Machine-learning estimates, not calculations

Compound; Method; Remark; Result
Pnma Pt2Ge3(100)/P-3m1 Hf2N2S(0001) stack; estimated r2SCAN+rVV10; this method failed a lab check: work of separation; work per unit area to separate the interface into two free surfaces 1.54 J/m2
I-4 Zr3Te(100)/Pm-3m ZrRh3(110) stack; estimated r2SCAN+rVV10; -; work per unit area to separate the interface into two free surfaces 4.54 J/m2
Cmcm ZrSi(010) on F-43m ZnS(100); estimated r2SCAN+rVV10; this method failed a lab check: work of separation; work per unit area to separate the interface into two free surfaces 1.45 J/m2
P63/mmc AuSn(10-11)/Pmmn TaNi3(010) stack; estimated r2SCAN+rVV10; -; work per unit area to separate the interface into two free surfaces 3.57 J/m2
P63/mmc MnBi(10-10) on P6/mmm MgB2(10-10); estimated r2SCAN+rVV10; -; work per unit area to separate the interface into two free surfaces 2.42 J/m2
P63/mmc ZrNi3(10-10)/Pm-3m PdCu3(100) stack; estimated r2SCAN+rVV10; -; work per unit area to separate the interface into two free surfaces 3.93 J/m2
Y(0001)/LaInO3(001) (orthorhombic perovskite structure) interface; estimated r2SCAN+rVV10; this method failed a lab check: a work of adhesion's change between two substrates; reversible work per unit area to separate the interface into two free surfaces 4.1 J/m2
P6/mmm YGa2(0001) on P4132 Ta3Al2C(110); estimated r2SCAN+rVV10; -; work per unit area to separate the interface into two free surfaces 2.98 J/m2
P4/nmm BaHfN2(001)/Pm-3m KTaO3(110) stack; estimated r2SCAN+rVV10; -; work per unit area to separate the interface into two free surfaces 0.79 J/m2
P63/mmc Ti(0001)/P63/mmc WB2(0001) stack; estimated r2SCAN+rVV10; -; work per unit area to separate the interface into two free surfaces 7.68 J/m2
Ce(001)/MoB(112) (α-MoB structure) interface; estimated r2SCAN+rVV10; this method has passed no lab check, and failed one on pairs that react; reversible work per unit area to separate the interface into two free surfaces 3.42 J/m2
I4/m Nb5Te4(100)/F-43m TmNiSb(110) stack; estimated r2SCAN+rVV10; this method failed a lab check: work of separation; work per unit area to separate the interface into two free surfaces 1.02 J/m2
Pnma GeS(100)/Pbcn AlTaO4(010) stack; estimated r2SCAN+rVV10; -; work per unit area to separate the interface into two free surfaces 0.48 J/m2
I4/mmm SnF4(001)/P63mc KSnAs(10-10) stack; estimated r2SCAN+rVV10; -; work per unit area to separate the interface into two free surfaces 0.74 J/m2
C2/c Pd5B2(100)/Fd-3m Si(110) stack; estimated r2SCAN+rVV10; this method failed a lab check: work of separation; work per unit area to separate the interface into two free surfaces 3.13 J/m2
I4/mmm WSi2(110)/F-43m BeTe(111)A stack; estimated r2SCAN+rVV10; this method failed a lab check: work of separation; work per unit area to separate the interface into two free surfaces 1.46 J/m2